According to ML-r2SCAN shifted to the HSE06 gap, Ga4(AsO4)3(OH)3 [No. 15] has a direct absorption onset at α = 10 μm⁻¹ of 6.34 eV.